Surrogate-model predictions

When migration of the As interstitial in orthorhombic YF3 (space group Pnma) (orthorhombic, charge state +5) is calculated with surrogate DFT-r2SCAN, the migration barrier is 2.22 eV.

When Ta migration by the interstitial mechanism in BAs (space group F-43m) (zinc-blende, charge +2) is calculated with estimated DFT-r2SCAN, the migration barrier is 2.83 eV.

We ran ML-estimated DFT-r2SCAN on migration of the vanadium interstitial in cubic ordered Si0.5Ge0.5 (space group F-43m) (ordered zinc-blende, charge state +3) and found that its migration barrier is 1.35 eV.

We ran ML-estimated DFT-r2SCAN on migration of the Zr interstitial in cubic Si (space group Fd-3m) (diamond-cubic, charge state +1) and found that its migration barrier is 2.3 eV.